Estimated by a model fitted to DFT

β-silicon carbide, N-Ag pair (N_C–Ag_C) / surrogate HSE06 (remark: shallow levels aren't counted) / (2+/+) defect level above the top of the valence band: 0.42 eV
fluorite CeO2, Fe on Ce's site next to Re on Ce's site / estimated HSE06 (remark: shallow levels aren't counted) / acceptor ionization energy (0/-): 2.92 eV
gallium nitride, N-Cr pair (Nᵢ–Crᵢ) / ML-HSE06 (remark: shallow levels aren't counted) / (3+/2+) defect level above the top of the valence band: 0.72 eV
zircon-type hafnium silicate, N-Ba pair (N_O–Ba_Hf) / ML-estimated HSE06 (remark: shallow levels aren't counted) / (2-/3-) defect level above the top of the valence band: 4 eV
diamond (carbon), As-Ag pair (As_C–Ag_C) / ML-estimated HSE06 (remark: shallow levels aren't counted) / (-/2-) defect level above the top of the valence band: 4.06 eV
cubic boron arsenide, vacancy-As pair (V_B–As_B) / ML-predicted HSE06 (remark: shallow levels aren't counted) / acceptor ionization energy (0/-): 0.85 eV
hexagonal boron nitride, vacancy-Sr pair (V_B–Sr_B) / ML-HSE06 (remark: shallow levels aren't counted) / (2-/3-) defect level above the top of the valence band: 4.83 eV
monoclinic HfO2 (space group P21/c), F on O's site next to P on Hf's site / ML-predicted HSE06 (remark: shallow levels aren't counted) / (0/2-) defect level above the top of the valence band: 4.76 eV